Estimates, from a fitted model

For each compound: ML-estimated characteristic Debye temperature [kelvins]; ML-estimated volume per atom [Å³]
NdBiTe3, 173, 33
TiCr16, 590, 12.2
NdGaP2, 353, 21
ZnNi0.92Co0.08S2, 319, 17.4
Ce3Si4Au4, 248, 20
AgSe3, 164, 25
ReSb2, 278, 22
TiGaS2, 340, 18.2
Sr4H5N3, 357, 15.0
Mo8Sn41, 211, 24
HfNbSc, 234, 22
ClCrSe, 251, 21
BaAg2GeS2Se2 (P3221, no. 154), 188, 25
BaSbCu, 250, 29
LaMnNbO6, 428, 12.8
K2BaGeW2S8, 205, 26